Estimates from a network trained on simulations (not first-principles results).

MgCrV(SbO₄)₂(OH)₂ (P1̄) was studied in ML-r2SCAN+U, where its density equals 4.72 g/cm3.
Within ML-r2SCAN meta-GGA, Ca₃Al₄N₄O₂ (I4̄3d) is found to have a density of 3.08 g/cm3.
Within ML-r2SCANh, HgZn₄Ge₅As₁₀ (Cm) is found to have a density of 5.68 g/cm3.
Within ML-r2SCAN meta-GGA, Zn(OH)2 (Fd-3m) is found to have a density of 3.66 g/cm3.